Machine-learning estimates, not calculations

Crystal; Symmetry; System; Functional; Binding energy of the complex (positive = bound) for EF at the VBM [eV]
4H-silicon carbide; #186; complex of a Na interstitial defect and substitutional S on the C site (Na_{i}–S_{C}); estimated HSE06; -0.91